According to ML-HSE06, monoclinic ordered Hg₀.₅Cd₀.₅Se₀.₅S₀.₅ in Cm has a predicted E_g^dir (with SOC) of 0.75 eV.

At the ML-r2SCAN+rVV10 level, monoclinic Tl₂HgCeSe₄ in P2₁/m shows a predicted E_g^dir (with SOC) of 0.44 eV.

At the ML-HSE06 level, triclinic YSbTeSe₃ in P1̄ shows a predicted E_g^dir (with SOC) of 0.89 eV.

At the ML-HSE06 level, tetragonal Li₃CuBr₄ in I4̄2m shows a predicted E_g^dir (with SOC) of 4.12 eV.

According to ML-HSE06, monoclinic Sr₃Pr₄O₉ in C2/c (remark: 4f levels left out) has a predicted E_g^dir (with SOC) of 4.91 eV.

At the ML-r2SCAN+rVV10 level, Sn2SeBr2 in R-3m shows a predicted E_g^dir (with SOC) of 0.91 eV.

According to ML-HSE06, monoclinic Na₃VS₂Se₂ in P2₁ has a predicted E_g^dir (with SOC) of 2.19 eV.

At the ML-HSE06 level, tetragonal Rb₂LiTaO₄ in I4̄ shows a predicted E_g^dir (with SOC) of 5.94 eV.